Estimates, from a fitted model

At room temperature, KBi(MoO₄)₂ has an ML-estimated thermal conductivity κ of 0.0217 W/(cm K).